Estimates from a network trained on simulations for possibly hypothetical materials (not first-principles results).

orthorhombic Ba2LaGaS5 [Cmc2_1, no. 36] (300 K) was studied in ML-r2SCAN+rVV10, where its tunnelling percent of conductivity equals 8.